Properties predicted by machine learning for materials that may not exist (not first-principles results):

| formula | space group | case | method | result |
|---|---|---|---|---|
| Ra(OH)Br | Pnma | - | ML-HSE | predicted band-gap energy (incl. SOC) 5.42 eV |
| ErIrSn | P-62m | - | ML-r²SCAN | cohesive energy per atom 5.84 eV/atom |
| Ni$_{3}$Pd$_{13}$ | Amm2 | - | ML-r²SCAN | Im ε$_{inter}$ at ħω = 0.75 eV 62 |
| Ca2ZnSi3 | P-3m1 | - | ML-r²SCAN | R at λ = 650 nm 38.8 % |
| K$_{2}$GeSiS$_{4}$ | Pmn2$_{1}$ | - | ML-r²SCAN | magnitude of d$_{h}$ 2.71 pC/N |
| Ag$_{2}$GeSnS$_{4}$ | Pmn2$_{1}$ | - | ML-HSE | high-frequency polarizability α$_{∞}$ 30.7 Å³ per formula unit |
| CoNiAs$_{4}$ | P2$_{1}$/c | - | ML-r²SCAN | volume dependence of the magnetic moment, ∂ln m/∂ln V 4.37 |
| AgLaO$_{2}$ | C2/c | (51$\bar{1}$)-oriented surface | ML-r²SCAN | predicted band gap energy at the crystal face 2.47 eV |
| BaSn$_{5}$S$_{6}$ | C2/m | - | ML-r²SCAN+SOC | SOC-induced conduction-band spin splitting 0.0 meV |
| Zr$_{6}$Cu$_{3}$P$_{8}$ | R$\bar{3}$m | - | ML-r²SCAN | Fermi velocity v$_{F}$ (rms) 5.53 ×10⁵ m/s |
| RbDyS$_{2}$ | R$\bar{3}$m | - | ML-r²SCAN+rVV10 | vibrational free energy at 50 K 28.9 meV atom⁻¹ |
| InCo$_{6}$Rh | Fmmm | - | ML-r²SCAN | Im ε$_{inter}$ at ħω = 0.75 eV 59 |
| Cs$_{4}$Cd$_{2}$Br$_{3}$ | P4/mmm | - | ML-r²SCAN+rVV10 | modulus of elasticity in tension 15.3 GPa |
| Mg$_{6}$GaGe$_{2}$ | Immm | - | ML-r²SCAN | Poisson's coefficient ν 0.214 |
| YV$_{2}$OsRu$_{2}$ | P4/mmm | - | ML-r²SCAN | DOS at E$_{F}$ 0.65 per eV per atom |
| Zr$_{2}$ZnAl | P4/mmm | - | ML-r²SCAN | A$_{U}$ 5.3 |
| Zr$_{4}$Ti$_{3}$Ru | Pmmm | - | ML-r²SCAN | shear wave velocity 2.69 km/s |
| Na2LiReTc2O12 | P3121 | - | ML-r²SCAN | ω$_{LO}$,max 1027 1/cm |
| FrBe$_{4}$As$_{4}$ClO$_{16}$ | P$\bar{1}$ | - | ML-r²SCAN | predicted direct band gap with SOC 4.32 eV |
| Rb$_{6}$Sc$_{4}$Si$_{9}$C$_{3}$N$_{6}$ | P3m1 | - | ML-r²SCAN+rVV10 | interband ε$_{2}$ averaged over 800–2500 nm 6.4 |
| LaNbO$_{4}$ | R$\bar{3}$m | at 300 K | ML-r²SCAN | frequency at 90% cumulative lattice thermal conductivity 314 1/cm |
| Hf3Zr3TaPtSe16 | R-3m | - | ML-r²SCAN | R at λ = 650 nm 37.5 % |
| YMg$_{3}$Ir$_{4}$ | Pmma | - | ML-r²SCAN | Im ε$_{inter}$ at ħω = 3 eV 9.7 |
| MgAl$_{2}$Se$_{4}$ | Pmm2 | - | ML-r²SCAN+rVV10 | modulus of elasticity in tension 52 GPa |